Rough figures, taken from calculations and perturbed at random

* silicon, single Te atom replacing Si in the first coordination shell of one O atom in an interstitial position: approximate HSE06 pair binding energy for a Fermi level at the conduction band's bottom -0.29 eV
* α-Al2O3, single Y atom replacing Al in the first coordination shell of one C atom in place of a host O atom: approximate HSE06 binding energy for C_O(-1) + Y_Al(0) → C_O–Y_Al(-1) 0 eV
* hexagonal BN, C_N-C_N complex: approximate HSE06 binding energy (positive if they attract) (C_N(-1) + C_N(0) → C_N–C_N(-1)) -0.02 eV
* polar orthorhombic HfO2, Y on Hf's site next to interstitial H: approximate HSE06 complex binding energy with E_F at the conduction band's bottom -0.11 eV
* AlAs, 0 state of mobile interstitial Fe, zinc-blende, unpaired electrons: 2: approximate r2SCAN energy barrier for diffusion (excluding formation) (in all three dimensions) 0.68 eV
* zinc-blende CdTe, 1NN complex of the H_i defect with the V_Cd defect: approximate HSE06 neutral-state association energy 1.81 eV
* ZnTe, interstitial Be atom with charge +2, zinc-blende: approximate r2SCAN migration enthalpy (in all three dimensions) 0.58 eV
* zircon, ZrSiO4, nearest-neighbor pair of substitutional La on the Zr sublattice and Al in place of one Si atom: approximate HSE06 binding energy (positive if they attract) (Al_Si(0) + La_Zr(-1) → Al_Si–La_Zr(-1)) -0.12 eV
* hexagonal La2O3, N replacing an O atom: approximate HSE06 (remark: the host may rearrange around N_O(+2)) location of ε(+2/0) above the valence band edge 1.96 eV
* bixbyite In2O3, complex of substitutional Zr on the In sublattice and an O interstitial: approximate HSE06 binding energy with pair and constituents neutral 0.8 eV
* monoclinic ZrO2 (P21/c), N_O substitutional defect immediately neighbouring a single Ge atom replacing Zr: approximate HSE06 (remark: the host may rearrange around Ge_Zr–N_O(+7); Ge_Zr–N_O(+7) may not be converged) binding energy with the Fermi level at the host's own trapped hole's level 1.92 eV
* 4H-SiC, O replacing a C atom beside N on the C site: approximate HSE06 binding energy (positive if they attract) (between neutral defects) 0.75 eV